| compound | space group | case | functional | remark | result |
|---|---|---|---|---|---|
| Ba(110)/LaScO3(001) interface | - | - | ML-r2SCAN+rVV10 | this method failed a lab check | ideal work of separation 0.9 J m⁻² |
| tetragonal MgIn2GeAs4 | I-42m, No. 121 | hafnium substituting for germanium | ML-r2SCAN+rVV10 with HSE06 band edges | further charges may be stable | ε(-/0) − E_v 1.4 eV |
| trigonal Ni2Mg2Sn | P-3m1, No. 164 | - | ML-r2SCAN | - | resistivity ρ at 300 K 9 uOhm cm |
| rhombohedral Co3RhSn3Ge3Te6 | R3, No. 146 | - | ML-HSE06 | - | ε_inf 21 |
| rhombohedral BeAl3Ga2O8 | R-3, No. 148 | (0001) slab | ML-r2SCAN | - | ionization energy 5.5 eV |
| amorphous 34.9Al2O3·20.2La2O3·37.2SiO2·7.8TiO2 | - | - | an ML model of a learned potential | - | mass density (ρ) 3.8 g/cc |
| amorphous SiO2–HfO2 dielectric stack incorporating a layer of Ba–Ta–O with cation fractions of 50% Ba and 50% Ta | - | - | ML-r2SCAN | a learned potential made the glass; this method failed a lab check; the HfO2 is largely crystalline | threshold voltage shift -0.78 V |
| ZrV2In2N5 | P21212 | (011) surface | ML-r2SCAN | - | vacuum work function 3.9 eV |
| InxGa1−xP (x = 0.6875)/Hg0.25Cd0.75S0.875Te0.125 heterostructure, (001) orientation, at the in-plane lattice constant of GaSb | - | - | ML-HSE06 + SOC | this method failed a lab check | valence-band offset (In0.6875Ga0.3125P minus Hg0.25Cd0.75S0.875Te0.125) 0.5 eV |
| Ti3Rh5/Si(001) | - | - | ML-r2SCAN with HSE06 band edges | this method failed a lab check | barrier height Φ_Bn 0.6 eV |
| Sr4Pd2Zn | Cm | - | ML-r2SCAN | - | plasma frequency 2.3 eV |
| hexagonal C6H6N9Na3O3 | P-62c, No. 190 | - | ML-r2SCAN+rVV10 | - | hole effective mass m_h* 9 m₀ |